At the ML-r2SCAN+rVV10 with HSE06 band edges level, a vacant Cu site in TbCuS2 (P2_1/c, no. 14) (defect formation energy minimized over growth conditions) (remark: further charges may be stable) shows a formation energy with Fermi level in mid gap of -0.21 eV.
According to ML-DFT-r2SCAN, a-Zr0.47La0.33Hf0.2O1.835 (remark: a learned potential made the glass) has a static dielectric constant of 23.6.
According to ML-r2SCAN+rVV10 with HSE06 band edges, cubic RuS2(100) on top of hexagonal SrAgP(10-14), lattice match 2 has a valence offset (film less substrate) of -1.55 eV.
At the ML-DFT-HSE06 level, Mg on Cu's site in SrCu2O2 (I41/amd) (remark: further charges may be stable) shows a transition level above valence band (+1/0) of 2.62 eV.
At the ML-DFT-HSE06 level, CuAu3S2 (R-3m) shows an electronic permittivity of 6.84.
According to ML-DFT-r2SCAN, WTe2O7 (C2/m, no. 12) has an electronic permittivity by r2SCAN of 4.57.
According to an ML model of a dielectric-dependent hybrid with spin–orbit coupling, β-Al0.25Ga1.75O3/β-Al1.25In0.25Ga0.5O3 on β-Al1.5In0.5O3(001) (remark: this method failed a lab check) has a hole barrier from the first layer into the second of 0.23 eV.
According to an ML model of a learned potential, amorphous Sb23Ge8Se69 has a density of 4.80 g/cm³.
According to ML-r2SCAN+D4, Re3TcC2 (P-3m1) has a bulk modulus of 367 GPa.
At the ML-DFT-r2SCAN level, Mg2ZnGa (I4/mcm, no. 140) shows an energy of formation of -0.08 eV/atom.
According to ML-DFT-r2SCAN, Ir/Gd site exchange in pyrochlore Gd2Ir2O7 (charge: 0) has an energy to exchange two nearby atoms of 3.33 eV.
At the ML-DFT-r2SCAN level, the (1 1 2) surface plane of Ca5Cr2Ga3Co4Ir2 (Cmcm, no. 63) shows a work function of 3.12 eV.
At the ML model of the study of a defect (r2SCAN, against HSE06's band edges) level, C in an interstitial position in Cd4SeS3 (Pmn2_1, no. 31) (remark: further charges may be stable) shows a defect's formation energy in mid-gap, under the growth that favours it of 4.46 eV.
At the ML-r2SCAN+rVV10 level, single-layer ZrS2/Cr(100) shows a unrelaxed work of separation of 3.77 J/m².
At the ML-DFT-HSE06 level, monoclinic Sr2CaWO6 shows a predicted band gap of 4.61 eV.
According to ML-DFT-r2SCAN, the (1 0 4) surface plane of MnFe3Ti4 (I4/mmm, no. 139) has a surface energy of 2.39 J/m2.
According to ML-r2SCAN, quasi-harmonic to first order, LaPd6B4 (P6/mmm) has a mean linear thermal expansion at 300 K by r2SCAN of 10.7 10⁻⁶/K.
At the ML-HSE06 with spin–orbit coupling level, Zn0.25Cd0.75Se/GaAs0.25Sb0.75 on ZnTe(110) (remark: this method failed a lab check) shows a hole barrier from the first layer into the second of -1.39 eV.
According to ML-r2SCAN+rVV10, γ′-Cu3Al(001) on top of cubic Cu3NbSe4(100) (remark: this method failed a lab check) has a work of separation of 0.99 J/m².
At the ML-DFT-r2SCAN level, amorphous SiO2/HfO2 with an oxide layer of 75% Cs and 25% Po (remark: a learned potential made the glass; this method failed a lab check; the HfO2 is largely crystalline) shows a threshold shift of -1.936 V.
According to ML-r2SCAN+rVV10, amorphous Ge48As9In43 (remark: a learned potential made the glass) has a formation energy of 0.03 eV/atom.
At the ML-r2SCAN+rVV10 with HSE06 band edges level, cubic SrO(100) on top of rhombohedral BaTiO3(11-20), lattice match 2 shows a valence offset (film less substrate) of 1.27 eV.
At the ML-r2SCAN+rVV10 level, K2Rb4Sn2Te3Se2S4 (P-1, no. 2) (remark: without LO-TO splitting) shows a top optical phonon of 376 cm-1.
At the ML-evGW0 level, CsNbV2O8 (P2_1/c, no. 14) shows a predicted band gap of 5.23 eV.